Estimated by a model fitted to DFT

1. α-Al2O3 (R-3c), F on O's site next to interstitial Fe: ML-estimated hybrid DFT (HSE06) E_bind (> 0 is attractive) for F_{O} (q = +1) + Feᵢ (q = +1) -> (F_{O}–Feᵢ) (q = +2) -0.33 eV
2. 4H-SiC (P63mc), Cd on C's site next to interstitial H: ML-predicted hybrid DFT (HSE06) E_bind (> 0 is attractive) for Cd_{C} (q = -1) + Hᵢ (q = +1) -> (Cd_{C}–Hᵢ) (q = 0) 1.94 eV
3. indium phosphide InP, substitutional lanthanum on the indium site neighboring substitutional beryllium on the indium site: ML-predicted hybrid DFT (HSE06) E_bind (> 0 is attractive) for neutral defects 0.2 eV
4. wurtzite GaN (P63mc), As on Ga's site next to S on N's site: ML-hybrid DFT (HSE06) E_bind (> 0 is attractive) for EF at midgap -1.26 eV